{"compound": "hexagonal Mg2RuGa6 intermetallic", "space_group": "P63/mmc", "method": "ML-DFT-r2SCAN", "intensity reflection coefficient at 450 nm [%]": 62.2}